# Surrogate-model predictions for possibly hypothetical materials (not first-principles results)

[ML-r2SCAN] trigonal As2 Mg2 Zn1 (space group P3m1, #156) (remark: without LO-TO splitting): highest zone-center phonon = 290 cm⁻¹
[ML-r2SCAN] orthorhombic Lu1 Nd2 Os2 (space group Immm, #71) (remark: without LO-TO splitting): highest zone-center phonon = 175 cm⁻¹
[ML-PBEsol+U] monoclinic Al3 O8 Sr1 (space group C2/m, #12) (remark: without LO-TO splitting): highest zone-center phonon = 1149 cm⁻¹
[ML-r2SCAN] hexagonal In1 Y3 Zn2 (space group P6/mmm, #191) (remark: without LO-TO splitting): highest zone-center phonon = 184 cm⁻¹
[ML-r2SCAN] rhombohedral Ge3 La1 N5 S1 Sr1 (space group R3m, #160) (remark: without LO-TO splitting): highest zone-center phonon = 844 cm⁻¹
[ML-r2SCAN] Bi3OsO7 (space group P21) (remark: without LO-TO splitting): highest zone-center phonon = 757 cm⁻¹
[ML-r2SCAN] rhombohedral As3 Mo3 Rh6 Ru3 Th2 (space group R3m, #160) (remark: without LO-TO splitting): highest zone-center phonon = 288 cm⁻¹
[ML-r2SCAN] triclinic Cd1 O7 P2 Sr1 (space group P1̄, #2) (remark: without LO-TO splitting): highest zone-center phonon = 1174 cm⁻¹
[ML-r2SCAN] monoclinic Ag2 Cr2 O8 Zn1 (space group P2₁, #4) (remark: without LO-TO splitting): highest zone-center phonon = 950 cm⁻¹
[ML-r2SCAN] tetragonal Ge2 Rh1 S2 (space group I4/mmm, #139) (remark: without LO-TO splitting): highest zone-center phonon = 346 cm⁻¹
[ML-PBEsol] orthorhombic Al2 O6 Sc1 Y1 (space group Pmm2, #25) (remark: without LO-TO splitting): highest zone-center phonon = 724 cm⁻¹
[ML-r2SCAN+rVV10] trigonal C1 Cu1 Nb1 O5 (space group P3̄, #147) (remark: without LO-TO splitting): highest zone-center phonon = 1577 cm⁻¹
[ML-r2SCAN+rVV10] orthorhombic H2 K3 O2 Rb3 S8 W2 (space group Pmn2₁, #31) (remark: without LO-TO splitting): highest zone-center phonon = 2980 cm⁻¹
[ML-r2SCAN] TlBi2Ru9 (space group R-3) (remark: without LO-TO splitting): highest zone-center phonon = 242 cm⁻¹
[ML-r2SCAN+U] PuV3O10 (space group P-1) (remark: without LO-TO splitting): highest zone-center phonon = 1008 cm⁻¹
[ML-r2SCAN] orthorhombic Ga5 P3 S1 Se2 (space group Pmm2, #25) (remark: without LO-TO splitting): highest zone-center phonon = 400 cm⁻¹